ML-HSE06 on a learned potential's paths predicts that vacancy-mediated O self-diffusion in Tl2Ti(IO3)6 (R-3) (ion charge: -2, path: the easiest) has a migration barrier of 0.83 eV.
ML-HSE06 on a learned potential's paths gives vacancy-mediated Ba self-diffusion in Ba9CaCd2Pb12O36 (C2) (ion charge: 2, path: the easiest) a migration barrier of 2.18 eV.